Please note that all values here are machine-learned estimates of the indicated method's results, not actual calculations or measurements. Some random noise has been added.

Using ML-r2SCAN, we find that the relaxed separation work for RuAl(110) bonded to ReB2(11-20) (rhenium diboride structure) with O at an areal density of 12.0 nm^-2 in between (remark: not checked against measurements) is 1.72 J/m2.
For the energy of segregation (dopant at the optimal interface site minus dopant in the semiconductor) of the Co/Ge(110) interface with the Fe interstitial (remark: an idealized interface), ML-r2SCAN yields about -3.38 eV.
In the case of the 1NN complex of Zn at a site normally held by Si with Li at an interstitial site in SiC (F-43m), the binding energy (separated minus paired, all defects neutral) from ML-HSE06 is 2.62 eV.
The ML-HSE06 functional places the neutral binding energy (referenced to the two isolated neutral defects, positive if pairing is favoured) for an extra Au atom between lattice sites adjacent to Ga substituting for Zn in ZnTe (F-43m) at about 1.0 eV.
The ML-HSE06 functional places the neutral-state binding energy for Te on the O sublattice directly beside one Bi atom in place of a host O atom in bixbyite In2O3 at about 1.2 eV.
